A fitted model's guesses for known or invented materials (not simulated directly).

compound; theory; interface dipole potential [eV]
NaCl (100) (Fm-3m)/NaH (100) (Fm-3m); ML-r2SCAN+rVV10; 0.29
MgO (100) (Fm-3m)/GeO2 (10-10) (P3_121); ML-r2SCAN+rVV10; -2.72
Fm-3m BaSe(100) on I4mm Pb2ZrTiO6(110) [perovskite (100)]; ML-r2SCAN+rVV10; -0.07
AlN (10-10) (P6_3mc)/GaP (110) (F-43m); ML-r2SCAN+rVV10; -0.77
Dy2O3 (110) (Ia-3)/SrP (10-10) (P-62m); ML-r2SCAN+rVV10; -0.83
Bi2Se3 (0001) (R-3m)/Ca4Sb2O (001) (I4/mmm); ML-r2SCAN+rVV10; 0.71
F-43m GaN(110) on P-43m Cu3NbS4(110), fit 3; ML-r2SCAN+rVV10; 0.12
HoN (100) (Fm-3m)/KBrO3 (11-20) (R3m); ML-r2SCAN+rVV10; 0.11
LiCl (100) (Fm-3m)/SrMoO4 (001) (I4_1/a); ML-r2SCAN+rVV10; 0.21
YNbO4 (010) (C2/c)/CdS (10-10) (P6_3mc); ML-r2SCAN+rVV10; -0.32
Pd4S (100) (P-42_1c)/ZnO (11-20) (P6_3mc); ML-r2SCAN+rVV10; -0.21
P21 HfZrO4(001) [ferroelectric hafnia (100)] on Ia-3 Y2O3(110); ML-r2SCAN+rVV10; 2.28
CdS (10-10) (P6_3mc)/Ga2O3 (0001) (R-3c); ML-r2SCAN+rVV10; -0.02
C2/c ZnSiO3(110) on Pnma LaGaO3(100); ML-r2SCAN+rVV10; 1.16
Cmc21 Gd3GaO6(110) on R-3m Bi2GeTe4(0001); ML-r2SCAN+rVV10; -0.24
GaSb (110) (F-43m)/BeS (110) (F-43m); ML-r2SCAN+rVV10; -0.11